# Properties predicted by machine learning for real and hypothetical materials (not first-principles results)

LuZr2NiPt2Sn2Bi [C2221]; ML-HSE; optical dielectric constant 18.0